| Crystal | Symmetry | Functional | Estimated volume deformation potential of the band gap a$_{V}$ [eV] |
|---|---|---|---|
| CdIn$_{2}$GaAgSe$_{5}$ | #143 | ML-r2SCAN+rVV10 | -1.63 |